ML-r²SCAN+U predicts that Ta9PO25 (I-4) (remark: without LO-TO splitting) has a highest phonon wavenumber at q = 0 (without LO–TO splitting) of 1077 1/cm.
an ML model of a dielectric-dependent hybrid + SOC predicts that K0.5Na0.5TaO3/LaAl0.25Ga0.75O3 on Ba0.5Sr0.5HfO3(001) (remark: this method failed a lab check) has a ΔE_c (LaAl0.25Ga0.75O3 relative to K0.5Na0.5TaO3) of 1.6 eV.
ML-DFT-r2SCAN predicts that Ba2CuGa9 intermetallic (P4/mmm) has a predicted energy gap of 0.0 eV.
ML-r²SCAN with HSE06's shift predicts that amorphous Hf43Te31Zr26 oxide (remark: a learned potential made the glass; this method failed a lab check) has a predicted Tauc gap energy E_T of 4.1 eV.
ML-DFT-r2SCAN predicts that amorphous Ti19Si14.3O66.7 (remark: a learned potential made the glass) has an energy of formation per atom of -2.9 eV/atom.
ML-DFT-r2SCAN gives CaPb3 on InGaAs2(001) a specific interfacial energy of -0.1 J/m2.
ML-DFT-r2SCAN gives TaTl on amorphous ZrO2 (remark: a learned potential made the glass; this method failed a lab check) a gate electrode EWF of 4.0 eV.
ML-DFT-r2SCAN gives a (01-12)-oriented surface of barium copper gallium silicide (Ba4CuGa3Si19) (R3c) an E_surf of 1.0 J/m2.
an ML model of a dielectric-dependent hybrid + SOC predicts that the β-Al0.75In0.25GaO3/β-AlGaO3 heterojunction, pseudomorphic on β-Al0.5In0.25Ga1.25O3(001) (remark: this method failed a lab check) has a ΔE_v (β-Al0.75In0.25GaO3 relative to β-AlGaO3) of 0.1 eV.
ML-r²SCAN+rVV10 gives the Na(110)/CuAl2-type Ta2Si(112) interface (remark: this method failed a lab check) an interface separation energy of 1.3 J/m2.
ML-DFT-r2SCAN gives BaEr2PtO5 (P21212) a m_h of 4 mₑ.
ML-r²SCAN+rVV10 with HSE06 band edges gives HoN(100)/Ba2TiO4(001) (remark: 4f levels left out) a ΔE_v (HoN relative to Ba2TiO4) of 2.8 eV.